Machine-learning estimates, not calculations

## Sn (100) (I41/amd)/Cu2ZnGeSe4 (001) (I-42m)
ML-estimated r2SCAN+rVV10 results
remark: this method failed a lab check: work of separation
W_sep: 0.67 J/m²

## Fm-3m Ir2P(110) on P6/mmm HfB2(0001)
ML-estimated r2SCAN+rVV10 results
W_sep: 5.76 J/m²

## Fd-3m PrPt2(100) on R-3 La4Ti3O12(10-14)
ML-estimated r2SCAN+rVV10 results
remark: this method failed a lab check: work of separation
W_sep: 2.29 J/m²

## Pt2Si (100) (I4/mmm)/Bi2TeO6 (010) (Cmce)
ML-estimated r2SCAN+rVV10 results
remark: this method failed a lab check: work of separation
W_sep: 1.61 J/m²

## Fe3Al (111) (Fm-3m)/HfB2 (0001) (P6/mmm)
ML-estimated r2SCAN+rVV10 results
W_sep: 4.44 J/m²

## BaAl2O4 (0001) (P6322)/CdTe (111)B (F-43m)
ML-estimated r2SCAN+rVV10 results
W_sep: 0.8 J/m²

## Ac2O3 (0001) (P-3m1)/Ge (111) (Fd-3m)
ML-estimated r2SCAN+rVV10 results
W_sep: 1.15 J/m²

## NbIr (101) (P4/mmm)/GeO2 (01-11) (P3121)
ML-estimated r2SCAN+rVV10 results
remark: this method failed a lab check: work of separation
W_sep: 2.87 J/m²

## P4/mmm Ba2Nb5O9(001) on F-43m AlSb(100)
ML-estimated r2SCAN+rVV10 results
remark: this method failed a lab check: work of separation
W_sep: 1.51 J/m²

## YMg (100) (Pm-3m)/GdTaO4 (001) (P2/c)
ML-estimated r2SCAN+rVV10 results
remark: this method failed a lab check: work of separation
W_sep: 2.68 J/m²

## TiRe (111) (Pm-3m)/Si (111) (Fd-3m)
ML-estimated r2SCAN+rVV10 results
remark: this method failed a lab check: work of separation
W_sep: 5.34 J/m²

## MgAl2O4 (111) (Fd-3m)/AlGaN2 (100) (Pmc21) [wurtzite (11-20)]
ML-estimated r2SCAN+rVV10 results
W_sep: 2.19 J/m²

## V2AlC (10-10) (P63/mmc)/WB (112) (I41/amd)
ML-estimated r2SCAN+rVV10 results
W_sep: 2.57 J/m²

## CuAu3 (110) (Pm-3m)/GeO2 (110) (P42/mnm)
ML-estimated r2SCAN+rVV10 results
remark: this method failed a lab check: work of separation
W_sep: 1.1 J/m²

## film of Sr (111) on Fe2P-type Pd2Si (10−11)
ML-estimated r2SCAN+rVV10 results
remark: this method has passed no lab check, and failed one on pairs that react
W_sep: 2.25 J/m²

## IrO2 (110) (P42/mnm)/V (110) (Im-3m)
ML-estimated r2SCAN+rVV10 results
W_sep: 5.64 J/m²

## film of Ce (001) on FeB-type TiB (101)
ML-estimated r2SCAN+rVV10 results
remark: this method has passed no lab check, and failed one on pairs that react
W_sep: 3.35 J/m²

## Fm-3m ErAs(100) on P63/mmc MoSe2(0001)
ML-estimated r2SCAN+rVV10 results
remark: this method failed a lab check: work of separation
W_sep: 0.51 J/m²

## HfC (100) (Fm-3m)/La2Sn2O7 (100) (Fd-3m)
ML-estimated r2SCAN+rVV10 results
remark: this method failed a lab check: work of separation
W_sep: 1.82 J/m²

## P-62m Pd2Ge(10-10) on Pna21 ZnGeN2(100)
ML-estimated r2SCAN+rVV10 results
remark: this method failed a lab check: work of separation
W_sep: 2.22 J/m²

## Nb2C (100) (Pnma)/Pt2B (0001) (P63/mmc)
ML-estimated r2SCAN+rVV10 results
W_sep: 3.84 J/m²

## film of V (110) on BN (0001) (layered boron nitride type)
ML-estimated r2SCAN+rVV10 results
remark: this method failed its lab check
W_sep: 1.14 J/m²

## Ag3Sn (001) (Pmmn)/NbGa3 (001) (I4/mmm)
ML-estimated r2SCAN+rVV10 results
W_sep: 1.99 J/m²

## NbPd3 (101) (I4/mmm)/LiTl (110) (Pm-3m)
ML-estimated r2SCAN+rVV10 results
W_sep: 2.58 J/m²